Surrogate-model predictions

[ML-HSE] wurtzite GaN, As at the Ga position paired with an interstitial Mn atom (remark: shallow levels aren't counted): (+2/+1) CTL above the VBM = 1.87 eV
[ML-estimated HSE] rutile SnO2 (space group P42/mnm), F on O's site next to interstitial Cr (remark: shallow levels aren't counted): (+4/+3) CTL below the CBM = 1.71 eV